CaNiAs2O7 in P2_1/c / ML-r2SCAN+U / mean electron mass: 0.5 m_e
monolayer Bi2Se3 on PdTe2 / ML-r2SCAN+rVV10 / unrelaxed work of separation: 0.3 J/m²
Y4Ni3MnO12 in P-1 / ML-HSE / electronic permittivity: 7.1
Pb2In3PaTe6 in C2/m / ML-HSE / predicted band gap: 0.9 eV
film of ScPd on Si(100), with B segregated at the interface / ML-r²SCAN / interface energy: 0.4 J/m²
Ca12RuV7O32 in P1 / ML-r²SCAN / energy of formation: -3.0 eV/atom
a-SiO2/a-HfO2 interface with Tb–La oxide interlayer (cation ratio 75:25) / ML-r²SCAN (remark: a learned potential made the glass; this method failed a lab check; the HfO2 is largely crystalline) / threshold shift: -0.48 V
Li4BeZn3P4 (011) in P-1 / ML-r2SCAN+rVV10 / surface energy: 0.7 J/m2
AgMgAlTe3 in I-42d, (102) surface / ML-r²SCAN / ionization energy: 5.6 eV
K2MgO2 in Ibam / ML-r2SCAN+rVV10 / mean electron mass: 0.4 m_e
α-BaCu2Se2, F-for-Se substitution / ML-r2SCAN with HSE06 band edges (remark: further charges may be stable) / transition level above valence band (+1/0): 1.3 eV
film of cubic NaBr(100) on tetragonal BaMoO4(001) / ML-r2SCAN+rVV10 with HSE06 band edges / valence offset (film less substrate): 1.2 eV